# Surrogate-model predictions for possibly hypothetical materials

Ba3TbInS6 (R-3c) by ML-r2SCAN+rVV10 (remark: without LO-TO splitting) → highest-frequency Γ mode without LO–TO splitting 309 cm^-1
stack with a mixed oxide of phosphorus (75%) and lutetium (25%) between amorphous SiO2 and amorphous HfO2 by ML-r²SCAN (remark: a learned potential made the glass; this method failed a lab check; the HfO2 is largely crystalline) → ΔV_th -0.378 V
Sr4Mo6AsAuSe8 (P4/mbm) by ML-r2SCAN+rVV10 → E_f -1.11 eV per atom
GaAg6Ba12 (No. 204) by ML-r²SCAN → estimated bandgap 0.00 eV
Sn2MgBa2 (No. 12) by ML-r²SCAN → intraband plasma frequency 0.67 eV
GaErN (No. 129) by ML-HSE (remark: 4f levels left out) → estimated bandgap 0.00 eV
HfPd3 (Pm-3m), (111) surface by ML-r²SCAN → work function Φ 4.79 eV
PtCuBiS2 (No. 36) by ML-r²SCAN → estimated bandgap 0.00 eV